Estimates for ideal, clean interfaces

compound & method & remark & result \\
\hline
DyCl$_{3}$ (001) [Cmcm] covered by CaSnO$_{3}$ (001) [Pnma] & ML-estimated r2SCAN+rVV10 & - & separation work 0.7 J/m^2 \\
NiAl (110) [Pm$\bar{3}$m] covered by MnSb (10$\bar{1}$0) [P6$_{3}$/mmc] & ML-estimated r2SCAN+rVV10 & - & separation work 2 J/m^2 \\
MgF$_{2}$ (101) [P4$_{2}$/mnm] covered by BaPdS$_{2}$ (010) [Cmcm] & ML-estimated r2SCAN+rVV10 & - & separation work 0.4 J/m^2 \\
TaP (101) [I4$_{1}$md] covered by WTe$_{2}$ (001) [Pmn2$_{1}$] & ML-estimated r2SCAN+rVV10 & - & separation work 0.7 J/m^2 \\
Al$_{3}$Sc (111) in contact with Zr-terminated 211 MAX-structured Zr$_{2}$SnC (0001) & ML-estimated r2SCAN+rVV10 & this method has passed no lab check, and failed one on pairs that react & ideal work of separation (W$_{sep}$) 3.3 J/m^2 \\
RuO$_{2}$ (110) [P4$_{2}$/mnm] covered by ScPd$_{3}$ (100) [Pm$\bar{3}$m] & ML-estimated r2SCAN+rVV10 & - & separation work 3.5 J/m^2 \\
Bi$_{4}$O$_{7}$ (010) [P$\bar{1}$] covered by Si (111) [Fd$\bar{3}$m] & ML-estimated r2SCAN+rVV10 & - & separation work 2.2 J/m^2 \\
Y$_{5}$Ge$_{3}$ (0001) [P6$_{3}$/mcm] covered by WC (10$\bar{1}$0) [P$\bar{6}$m2] & ML-estimated r2SCAN+rVV10 & - & separation work 2.9 J/m^2 \\